Approximate values from a learned model for known or invented materials (not first-principles results)

Calculations on Na2TaTiTl2P8 [C2/c, No. 15] with ML-r²SCAN+rVV10 yield a shear modulus of 18.6 GPa. Calculations on ordered Ti6Al0.75Ga0.25Pd5 [P2/m, No. 10] with ML-r2SCAN yield a shear modulus of 52 GPa.